Machine-learning estimates, not calculations

ML-predicted HSE06 run on 4H-SiC, complex of interstitial F and an extra, interstitial N atom (remark: shallow levels aren't counted) finished: energy of the -1/-2 transition above the valence band top = 2.37 eV